Estimates from a network trained on simulations for materials that may not exist (not calculations)

ML-r²SCAN predicts that PbMgCdF<sub>6</sub> [P-31c, #163] has an electron effective mass of 0.70 electron masses. ML-r2SCAN+rVV10 gives Rb2NaBiBr6 [Fm-3m] an electron effective mass of 0.55 electron masses. ML-r2SCAN+rVV10 predicts that Al<sub>3</sub>Tl<sub>2</sub>S<sub>3</sub>Cl<sub>5</sub>O<sub>2</sub> [P-4, #81] has an electron effective mass of 0.64 electron masses. ML-HSE06 + spin-orbit coupling gives Sb<sub>2</sub>Te<sub>2</sub>Se [Pnma, #62] an electron effective mass of 0.201 electron masses. ML-r²SCAN gives SrTaO<sub>2</sub>N [C222<sub>1</sub>, #20] an electron effective mass of 0.52 electron masses. ML-r2SCAN+rVV10 predicts that Sr<sub>4</sub>BeCdTe<sub>3</sub>S<sub>3</sub> [P-1, #2] has an electron effective mass of 0.53 electron masses. ML-r²SCAN predicts that In<sub>2</sub>RuO<sub>5</sub> [P-1, #2] has an electron effective mass of 3.0 electron masses. ML-r2SCAN+rVV10 gives KAlTe2 [C2/c] an electron effective mass of 0.52 electron masses. ML-r²SCAN gives Zn<sub>2</sub>MnSe<sub>2</sub>F<sub>2</sub> [P-4m2, #115] an electron effective mass of 0.28 electron masses. ML-r²SCAN predicts that Ra<sub>2</sub>Si [Fm-3m, #225] has an electron effective mass of 0.269 electron masses. ML-r2SCAN+rVV10 predicts that YCuSnTe<sub>3</sub> [P2<sub>1</sub>/m, #11] has an electron effective mass of 0.44 electron masses. ML-r²SCAN predicts that RbCrBiO6 [P312] has an electron effective mass of 2.65 electron masses.